BaGa2P2O7 (space group No. 155) was studied in ML-DFT (r2SCAN), where its Debye temperature of the mean phonon frequency equals 809 K. Within ML-DFT (r2SCAN), C2S (Ca2SiO4) (space group No. 1) is found to have a Debye temperature of the mean phonon frequency of 783 K. Na6Sn5Cl6F10 (space group C2/m) was studied in ML-r2SCAN+rVV10, where its Debye temperature of the mean phonon frequency equals 356 K. Hf3BN2 (space group No. 71) was studied in ML-DFT (r2SCAN), where its Debye temperature of the mean phonon frequency equals 649 K.